Surrogate-model predictions.

[ML-r²SCAN] ScTi5Zn4 (P4/mmm, tetragonal): plasma frequency = 2.28 eV
[ML-r²SCAN] CdMg2S3 (Cmc2_1, orthorhombic): electronic permittivity = 4.24
[ML-HSE] B2Na4O6Sr (P2_1/c, monoclinic): electronic permittivity = 2.45
[ML-r²SCAN] melt-quenched amorphous hafnium niobium aluminum oxide (Hf0.37Nb0.34Al0.29O2.025) (remark: a learned potential made the glass): static dielectric constant = 16.9
[ML-r2SCAN+rVV10] SiLiBOx glass (Si:Li:B = 68:21:11) (remark: a learned potential made the glass): Young's modulus = 61 GPa
[ML-HSE] AlAs13BiGa13Si2 (P3m1, trigonal): estimated band gap = 0.51 eV
[ML-r²SCAN] ThHg (Pnma), (211) surface: work function = 3.42 eV
[ML-r²SCAN] Y5Sn3/Si(001) interface, with N segregated at the interface: interface energy = -0.34 J/m²
[ML-r2SCAN+rVV10] Cs2Dy2S7Se (P4/nbm, tetragonal): shear modulus = 23.7 GPa
[ML-r2SCAN+rVV10 with HSE06 band edges] tetragonal MnAl(001)/tetragonal CuBSe2(103) (remark: this method failed a lab check): electron barrier = 1.52 eV
[ML-r2SCAN+rVV10] orthorhombic SrCO3(101)/monoclinic Cu2SnS3(010) interface (remark: this method failed a lab check): work of separation = 0.61 J/m²
[ML-r²SCAN] Cu7Ga3S10Sc3 (Pmm2, orthorhombic): formation energy = -0.94 eV/atom
[an ML model of the study of adsorption in HSE06 (starting from r2SCAN's structures)] Pt5SeY3 (I4/mmm, tetragonal), (110) surface plane: adsorption energy of CO by HSE06 = -1.66 eV
[ML-r2SCAN+rVV10] palladium (R-3m, rhombohedral), dilute Ti impurity: heat of solution from its element = -3.15 eV
[ML-r2SCAN+rVV10] C4H8Br2O2Sn (P1): hole mass = 3.07 m_e
[ML-r²SCAN] melt-quenched amorphous indium sodium zirconium oxide (In0.46Na0.31Zr0.23O1.305) (remark: a learned potential made the glass): static dielectric constant = 15.3